| crystal | functional | interfacial energy γ [J m-2] |
|---|---|---|
| TaRh3 on top of H-terminated diamond (111) | ML-r²SCAN | 1.39 |
| ScAl3 on ZnS(110) | ML-r²SCAN | 0.02 |
| TiPdGe on top of Ge (100) | ML-r²SCAN | 0.97 |
| PdBi2 on top of Si (100), with Se segregated at the interface | ML-r²SCAN | 0.48 |
| TiCu2Al on CdTe(001) | ML-r²SCAN | 0.85 |
| Ni3B on Ge(111) | ML-r²SCAN | 0.64 |
| Mg2La on top of Si (100), with Zn segregated at the interface | ML-r²SCAN | -0.24 |
| LaPt2 on top of CdS (000-1) | ML-r²SCAN | -0.54 |
| NbNi3 on 4H-SiC(000-1) | ML-r²SCAN | 1.54 |
| W on top of ZnSe (110) | ML-r²SCAN | 2.14 |
| VPd2 on top of Ga2AsP (110) | ML-r²SCAN | 0.27 |
| HfMo2 on top of 3C-SiC (100) | ML-r²SCAN | 1.72 |
| MoIr on top of InGaAs2 (001) | ML-r²SCAN | 1.28 |
| Hf on H-terminated diamond(111) | ML-r²SCAN | 0.96 |
| ZrCu5 on Si(111), with segregated Ca | ML-r²SCAN | 0.16 |
| Ni5Ga3 on top of ZnS (110) | ML-r²SCAN | 1.22 |
| IrSi on top of c-BN (001) | ML-r²SCAN | 4.03 |
| ErZn12 on top of 6H-SiC (0001) | ML-r²SCAN | 1.88 |
| Mo2N on top of GaN (0001) | ML-r²SCAN | 1.32 |
| TiPt3 on top of AlN (0001) | ML-r²SCAN | 1.82 |
| Zr5Si3 on top of InGaAs2 (001) | ML-r²SCAN | -0.09 |
| MgAu on top of ZnO (000-1) | ML-r²SCAN | -1.80 |
| NbGe2 on InAlAs2(001) | ML-r²SCAN | 1.17 |
| ZrW2 on top of AlAs (001) | ML-r²SCAN | 0.64 |